formula & symmetry & system & functional & remark & result \\
\hline
TmSeS$_3$Cl (010) surface & Pnma, no. 62 & from the bulk band edges & ML-HSE06 & 4f levels left out & ionisation energy 7.06 eV \\
MnBaCsS$_4$ & P2$_1$/m, no. 11 & - & ML-r²SCAN+rVV10 & - & predicted bandgap 0.37 eV \\
non-crystalline SiLaSrO$_x$N$_y$ (Si:La:Sr = 46:29:25, O:N = 64:36) & - & - & an ML model of a learned potential & - & mass density 4.44 g/cc \\
NaTiO(BO3) & Pnma & - & ML-r²SCAN & - & ion-clamped dielectric constant (r²SCAN) 3.77 \\
Y4Ga6Co3Ni4Sn2Ir & I-4m2 & - & ML-r²SCAN & - & formation energy -0.55 eV/atom \\
Ge$_5$Si$_{11}$ & P1, no. 1 & Zn dopant on a Ge site & ML-HSE06 & further charges may be stable & (0/-1) thermodynamic transition level above the valence band edge 0.11 eV \\
NpB$_6$ (110) surface & Pm$\bar{3}$m, no. 221 & - & ML-r²SCAN & - & E$_{surf}$ 2.17 J/m^2 \\
Hf$_3$PbRa$_4$O$_{12}$ & Im$\bar{3}$m, no. 229 & - & ML-r²SCAN & - & effective mass (holes) 2.17 m_e \\
C$_{13}$H$_{17}$ClN$_4$O$_3$ & P$\bar{1}$, no. 2 & - & ML-r²SCAN+rVV10 & - & effective mass (holes) 9.7 m_e \\
non-crystalline Al$_{0.58}$In$_{0.34}$Lu$_{0.08}$O$_{1.5}$ & - & - & ML-r²SCAN+rVV10 & a learned potential made the glass & formation energy per atom -2.76 eV/atom \\
LuN (010) surface & C222$_1$, no. 20 & - & ML-r²SCAN+rVV10 & - & ionisation energy 3.31 eV \\
Y4Al12Zn2Pd3 & Cmcm & - & ML-r²SCAN & - & plasma frequency 2.96 eV \\
amorphous S73Ca27 oxide & - & - & an ML model of a learned potential & - & mass density 3.07 g/cc \\
monolayer PdSe2 on Cu(100) & - & - & ML-r²SCAN+rVV10 with HSE06 band edges & this method failed a lab check & Φ$_{Bn}$ 0.89 eV \\
amorphous Si98Ca2 oxynitride with 80% N & - & - & ML-r²SCAN+rVV10 & a learned potential made the glass & Young's modulus of elasticity 222 GPa \\
non-crystalline Hf$_{0.59}$Al$_{0.26}$Si$_{0.15}$O$_{1.87}$ & - & - & ML-r²SCAN+rVV10 & a learned potential made the glass & mass density 7.05 g/cc \\